Surrogate-model predictions

Task: estimate the ML-predicted HSE06 result for Ta on Hf's site next to interstitial Cu in HfO2 (space group Pca21) (remark: shallow levels aren't counted).
Answer: transition level ε(2+/3+) measured from the VBM 2.04 eV

Q: What does surrogate HSE06 give for the Ga–N complex (Ga_Al–N_O) in α-aluminum(III) oxide (space group R-3c) (remark: shallow levels aren't counted)?
A: The transition level ε(3+/4+) measured from the VBM is 0.11 eV.

Task: estimate the surrogate HSE06 result for the Ge–Lu complex (Ge_Si–Lu_Si) in 3C-carborundum (space group F-43m) (remark: shallow levels aren't counted).
Answer: transition level ε(-/0) measured from the VBM 0.68 eV

Task: estimate the surrogate HSE06 result for the Te–Zn complex (Te_O–Zn_Zr) in hafnium zirconate (HfZrO4) (space group Pc) (an ordered alloy) (remark: shallow levels aren't counted).
Answer: transition level ε(4-/2-) measured from the VBM 5.47 eV